Machine-learning estimates for materials that may not exist (not simulated directly)

According to ML-HSE06 + SOC, the InAs/In$_{0.8125}$Ga$_{0.1875}$As$_{0.75}$P$_{0.25}$ heterojunction on a (001) InAs substrate (remark: this method failed a lab check) has a valence band discontinuity ΔE$_{v}$ (positive if higher in InAs) of -0.01 eV.